A fitted model's guesses for known or invented materials.

[ML-DFT-r2SCAN] Nd2SN (space group R-3m): mean sound velocity v_m = 3.48 km s⁻¹